Provenance: each value below was estimated by a machine-learned model emulating the named method, and none was calculated or measured. Some random noise has been added.

For Cu substituting for Ce directly beside Pd occupying one Ce site in fluorite CeO2, we find the ML-predicted HSE06 pair binding energy (neutral charge states, negative if unbound) to be about -0.7 eV.
Modelling an extra S atom on the monolayer and Mn at a site normally held by W side by side in monolayer WSe2 with ML-predicted HSE06, one finds that the neutral-pair binding energy is 0.93 eV.
When a single Na interstitial as a nearest neighbour of one Pt atom in place of a host Si atom in zircon, ZrSiO4 is treated with ML-predicted HSE06, the neutral-state binding energy is 5.5 eV.
The short answer is that the ML-predicted HSE06 pairing energy (isolated neutral defects minus neutral pair, positive if bound) for the 1NN complex of the Ag_i defect with Ba occupying one C site in diamond is 5.1 eV.
Based on ML-predicted HSE06, the binding energy for a defect pair in crystalline InGaZnO4, with Ga and Zn ordered in rows with the Li_i defect next to Se occupying one O site (remark: all defects neutral) is estimated at -0.6 eV.
Q: What is the ML-predicted HSE06 pair binding energy (neutral charge states, negative if unbound) for quartz-type GeO2 containing Bi on the O sublattice and substitutional Au on the Ge site as nearest neighbours? A: 4.41 eV.
In this work, the pair binding energy (neutral charge states, negative if unbound) for a complex of Ru at a site normally held by Ti and substitutional N on the O site at nearest-neighbour separation in rutile TiO2 at the ML-predicted HSE06 level is 1.6 eV.
In this work, the pair binding strength (energy by which the neutral pair lies below its separate neutral constituents) for an interstitial B atom with Nb occupying one Ca site as its nearest neighbour in fluorite CaF2 at the ML-predicted HSE06 level is 1.5 eV.
Modelling one Cu atom in an interstitial position immediately neighbouring Co at an interstitial site in bixbyite Sc2O3 with ML-predicted HSE06, one finds that the pair binding energy (neutral charge states, negative if unbound) is 0.88 eV.
Using ML-predicted HSE06, we find that the pair binding energy for one Ta atom in an interstitial position and Co at an interstitial site side by side in InGaAs2 (P-4m2) (remark: all defects neutral) is 1.4 eV.
Based on ML-predicted HSE06, the binding energy (drop in energy from two distant neutral defects to one neutral pair) for a complex of W on the Te sublattice and a single Mn adatom at nearest-neighbour separation in monolayer MoTe2 is estimated at 1.55 eV.
Turning to a vacant Ga site next to one O atom in place of a host As atom in GaAs (F-43m), the ML-predicted HSE06 pair binding energy (neutral charge states, negative if unbound) amounts to 2.6 eV.
Going by ML-predicted HSE06, the neutral binding energy (referenced to the two isolated neutral defects, positive if pairing is favoured) for the C-on-Zr substitution in the first coordination shell of Te occupying one O site in ZrO2 (P21/c) should be about 1.8 eV.
As for the Pt_Si substitutional defect and substitutional Te on the O site in adjacent positions in the SiO2 lattice, the pair binding energy (neutral charge states, negative if unbound) with ML-predicted HSE06 comes out at 2.95 eV.
